# Surrogate-model predictions for known or invented materials

| crystal | symmetry | functional | mh* [mₑ] |
|---|---|---|---|
| Zn2YDyAs2O2 | P4mm | ML-DFT-r2SCAN | 0.40 |